Estimates from a network trained on simulations.

ML-r²SCAN predicts that Pt4SnSb3 [#44] has an interband ε2 (1.5 eV) of 27.4.
ML-r²SCAN gives SrFeIn3 [#107] an interband ε2 (1.5 eV) of 25.9.